Machine-learning estimates, not calculations

ML-r2SCAN+rVV10 run on cubic Cu(110) grown on orthorhombic TcP3(100) (remark: this method failed a lab check: work of separation) finished: work of separation = 2.34 J/m²